* amorphous Ta₀.₆₇P₀.₃₃O₂.₅: ML-r²SCAN (remark: a learned potential made the glass) static dielectric constant 13
* interface between crystalline IrW and HfO₂: ML-r²SCAN (remark: a learned potential made the glass; this method failed a lab check) effective work function 4.4 eV
* Nb(110) on In2O3(110) (bixbyite structure): ML-r²SCAN+rVV10 with HSE06 band edges electron barrier -0.6 eV
* tetragonal CdCsFeO₆W (space group I4̄m2, tetragonal), Cd–Cs antisite pair, charge: 0: ML-r²SCAN+U energy to exchange two nearby atoms 2.4 eV